compound  symmetry  theory  refractive index at 589 nm
RbLaGe4Te4S12  R-3m  ML-r2SCAN+rVV10 shifted to the HSE06 gap  3.22
Cs2CeI8 (cesium cerium iodide)  P21/c  ML-r2SCAN+rVV10 shifted to the HSE06 gap  2.48
La4O26S4Te4  P-4m2  ML-r2SCAN shifted to the HSE06 gap  1.84
FNbO7Sb2  Cmmm  ML-r2SCAN shifted to the HSE06 gap  2.11
GeS3Zn  C2/m  ML-r2SCAN+rVV10 shifted to the HSE06 gap  2.52
Li2TlBiBr6  R-3  ML-r2SCAN shifted to the HSE06 gap + SOC  2.28
Ba2LiScO4 (barium lithium scandium oxide)  P4/mmm  ML-r2SCAN shifted to the HSE06 gap  1.97
CaTiRhO6 (calcium titanium rhodium oxide)  P-31c  ML-r2SCAN shifted to the HSE06 gap  2.91
H2Mn3O16P4Sr2  P21/c  ML-r2SCAN+U shifted to the HSE06 gap  1.67
CuFeLaO6  P1  ML-r2SCAN+U shifted to the HSE06 gap  2.43
BiMgVO5 (bismuth magnesium vanadium oxide)  P41212  ML-r2SCAN shifted to the HSE06 gap  2.20
Ba5F32Fe2Sc2Sr5  Cc  ML-r2SCAN+U shifted to the HSE06 gap  1.53